ML-r2SCAN+rVV10 predicts that AgPS2O6F5 (space group Cm) has a mean electron mass of 9.2 electron masses.
ML-r2SCAN+rVV10 gives Si₅H₁₈C₅N₆ (space group P2₁2₁2₁) a mean electron mass of 0.84 electron masses.